Approximate values: calculated results with some random noise added.

The entry for a Σ5(210) grain boundary in Rh with S at interstitial site 1 and C at interstitial site 2 records the approximate r²SCAN (Ansatz, on a learned potential's structure, coarse mesh) segregation energy per defect as -1.2 eV.
Approximate r²SCAN | a Σ13(510) grain boundary in molybdenum with one oxygen atom occupying interstice 1 and another replacing the host atom at the expanded site | segregation energy per defect | -1.66 eV
When a Σ3(112) grain boundary in W with F in hole 1 and Si in hole 3 and P for its tight atom, in a 3-fold cell is treated with approximate r²SCAN (Ansatz, on a learned potential's structure, mesh ang: 32), the segregation energy per defect is -0.34 eV.
Checked the approximate r²SCAN (VASP, on a learned potential's structure, cutoff ev: 450, mesh ang: 32) segregation energy per defect for a Σ11(113) grain boundary in Cu with C in hole 1 and C for its roomy atom and P for its tight atom, in a 3-fold cell and got -1.07 eV.
This section concerns the Ru grain boundary on (10-12) with its tightly packed Ru atom replaced by S, whose segregation energy per defect in approximate r²SCAN is -1.9 eV.
Modelling the Mo Σ5(310) grain boundary with S at interstitial site 1 with approximate LDA (Quantum ESPRESSO, on a learned potential's structure), one finds that the segregation energy per defect is -2.32 eV.
The value we adopt for the approximate r²SCAN (VASP, on a learned potential's structure, mesh ang: 32) segregation energy per defect of a Σ9(221) grain boundary in Ir with Cl for its roomy atom and Cl for its tight atom is about -2.8 eV.
The approximate r²SCAN (VASP, on a learned potential's structure, cutoff ev: 450, mesh ang: 32, semicore: True) result for the segregation energy per defect of the S-decorated (11-22) grain boundary of Ru (interstitial site no. 2) is about 0.0 eV.
Next is the Mo Σ5(310) GB with a vacancy at its large-volume site, where approximate r²SCAN puts the segregation energy per defect at about -2.90 eV.
When a Σ27(115) grain boundary in Cu with S for its tight atom is treated with approximate r²SCAN (Ansatz, relaxing), the segregation energy per defect is about -0.44 eV.
With the approximate r²SCAN (Ansatz, relaxing) functional, the segregation energy per defect for a Σ5(310) grain boundary in Cu with its roomy atom taken out works out to 0.52 eV.
We consider a Σ9(221) grain boundary in Cu with O in hole 1, for which the approximate r²SCAN (VASP, on a learned potential's structure, cutoff ev: 450, mesh ang: 32) segregation energy per defect is about -1.3 eV.
